Surrogate-model predictions

| Compound | Space group | System | Functional | Result |
|---|---|---|---|---|
| monoclinic hafnium oxide | P2<sub>1</sub>/c | sulfur-nickel pair (S<sub>O</sub>–Ni<sub>i</sub>) | ML-HSE06 | pair binding energy for S<sub>O</sub>[0] + Ni<sub>i</sub>[0] ⇌ (S<sub>O</sub>–Ni<sub>i</sub>)[0] (isolated defects minus complex) 0.65 eV |
| zinc-blende GaAs | F-43m | Li on Ga's site next to interstitial F | ML-estimated HSE06 | pair binding energy for neutral pair from neutral constituents (isolated defects minus complex) 1.41 eV |